Estimated by a model fitted to DFT

ML-r2SCAN+rVV10 predicts that the Ti8C5(0001)/lanthanum gallate (110) interface (remark: this method failed a lab check: work of separation) has an ideal work of separation of 3.03 J/m2.